Predictions of a model fitted to DFT.

Calculations on silicon at the gallium position in triclinic ordered AgMg0.5Zn1.5GaS4 (P1) with ML-r2SCAN with HSE06 band edges (remark: further charges may be stable) yield a (+1/0) level relative to the valence band maximum of 2.89 eV.